Surrogate-model predictions

With ML-predicted r2SCAN+rVV10, we obtain for LaCd(110) [Pm-3m] covered by TiO(20-1) [C2/m] a work of separation of 1.8 J m⁻².
With ML-predicted r2SCAN+rVV10, we obtain for AuZn(111) [Pm-3m] covered by LiGa(111) [Fd-3m] a work of separation of 2.2 J m⁻².